{"compound": "GaP0.9375Sb0.0625/GaP heterostructure (substrate: In0.25Ga0.75Sb(001))", "method": "ML-HSE06+SOC", "remark": "this method failed a lab check", "band offset CBM(GaP) − CBM(GaP0.9375Sb0.0625) [eV]": 0.02}